None of the values below was calculated or measured; each is a machine-learned estimate of what the named method would yield. Some random noise has been added.

For Co on Ga's site next to Se on P's site in zinc-blende GaP (F-43m), the E_bind for neutral pair from neutral constituents (energy released on pairing) expected from ML-HSE06 is 0.2 eV.
This section concerns a film of Cu(001) on RuB2(110) (ruthenium diboride type) with a sheet density of 5.7e14 chlorine atoms per cm² at the interface (remark: not checked against measurements), whose work of separation (relaxed, with the impurity staying on whichever surface gives the lower energy) in ML-r2SCAN is 0.4 J/m2.
In ML-r2SCAN, the interfacial segregation energy (energy at the preferred interface site, taking the semiconductor interior as zero) associated with an extra nickel atom between lattice sites at the interface of NiSi2 on Ge(111) (remark: an idealized interface) is -1.5 eV.
The trap binding energy (last interstitial only, all species neutral, positive if trapped) that ML-HSE06 assigns to the SbV cluster in diamond cubic Si (Fd-3m) after capturing the N_i defect is 3.7 eV.
